amorphous Zr0.46W0.2Te0.17Hf0.17O2.2 / ML-r²SCAN (remark: a learned potential made the glass) / ε(0): 17
amorphous Sn42In33Ga25 oxide / ML-r²SCAN (remark: a learned potential made the glass) / ε(0): 15
amorphous Ta0.53Si0.38Hf0.09O2.265 / ML-r²SCAN (remark: a learned potential made the glass) / ε(0): 11
amorphous W0.14Ge0.24Se0.62 / ML-r²SCAN (remark: a learned potential made the glass) / ε(0): 10
amorphous Si0.82Ga0.1Zn0.08O1.87 / ML-r²SCAN (remark: a learned potential made the glass) / ε(0): 4.6
amorphous Hf0.8Si0.13Al0.07O1.96 / ML-r²SCAN (remark: a learned potential made the glass) / ε(0): 16
amorphous Nb0.73La0.27O2.23 / ML-r²SCAN (remark: a learned potential made the glass) / ε(0): 23
amorphous boron yttrium silicon oxynitride (Y/(B+Y+Si) = 0.29, Si/(B+Y+Si) = 0.15, N/(N+O) = 0.14) / ML-r²SCAN (remark: a learned potential made the glass) / ε(0): 9
amorphous Si–C (67 at.% Si and 33 at.% C, density 2.223 g/cm³) / ML-r²SCAN (remark: a learned potential made the glass) / ε(0): 15
amorphous La0.49Nb0.38Hf0.13O1.945 / ML-r²SCAN (remark: a learned potential made the glass) / ε(0): 23
amorphous Si78Ba22 oxynitride with 46% N / ML-r²SCAN (remark: a learned potential made the glass) / ε(0): 9
amorphous Ga0.04Ge0.46Si0.5 / ML-r²SCAN (remark: a learned potential made the glass) / ε(0): 17
amorphous Y75Hf25 oxynitride with 22% N / ML-r²SCAN (remark: a learned potential made the glass) / ε(0): 20
amorphous Zn0.41In0.31Zr0.2Ba0.08O1.355 / ML-r²SCAN (remark: a learned potential made the glass) / ε(0): 16
amorphous In0.51Ta0.49O1.99 / ML-r²SCAN (remark: a learned potential made the glass) / ε(0): 18
amorphous Zn0.67Zr0.33O1.33 / ML-r²SCAN (remark: a learned potential made the glass) / ε(0): 18
amorphous silicon aluminum oxynitride (Al/(Si+Al) = 0.17, N/(N+O) = 0.67) / ML-r²SCAN (remark: a learned potential made the glass) / ε(0): 8
amorphous Se43S57 / ML-r²SCAN (remark: a learned potential made the glass) / ε(0): 5.9
amorphous niobium yttrium oxynitride (Y/(Nb+Y) = 0.4, N/(N+O) = 0.3) / ML-r²SCAN (remark: a learned potential made the glass) / ε(0): 25
amorphous Ti44Se40Ta16 oxide / ML-r²SCAN (remark: a learned potential made the glass) / ε(0): 18
amorphous Zr59Y31Si10 oxynitride with 36% N / ML-r²SCAN (remark: a learned potential made the glass) / ε(0): 23
amorphous Te0.75Zr0.14Si0.11O2 / ML-r²SCAN (remark: a learned potential made the glass) / ε(0): 18
amorphous Ge0.17As0.08S0.75 / ML-r²SCAN (remark: a learned potential made the glass) / ε(0): 5.8
amorphous B0.65Si0.31Hf0.04O1.675 / ML-r²SCAN (remark: a learned potential made the glass) / ε(0): 3.9
amorphous In56Bi32Sb12 oxide / ML-r²SCAN (remark: a learned potential made the glass) / ε(0): 20
amorphous Al0.32Ta0.29Hf0.2Y0.19O1.89 / ML-r²SCAN (remark: a learned potential made the glass) / ε(0): 16
amorphous Sn0.86Sr0.08In0.06O1.89 / ML-r²SCAN (remark: a learned potential made the glass) / ε(0): 14
amorphous Si67Al33 oxynitride with 68% N / ML-r²SCAN (remark: a learned potential made the glass) / ε(0): 8
amorphous Al0.69K0.16Ti0.15O1.415 / ML-r²SCAN (remark: a learned potential made the glass) / ε(0): 9
amorphous Hf0.47Ba0.41Ti0.12O1.59 / ML-r²SCAN (remark: a learned potential made the glass) / ε(0): 16
glassy silicon niobium oxide (Nb/(Si+Nb) = 0.44) / ML-r²SCAN (remark: a learned potential made the glass) / ε(0): 8
amorphous Bi0.57Zr0.43O1.715 / ML-r²SCAN (remark: a learned potential made the glass) / ε(0): 25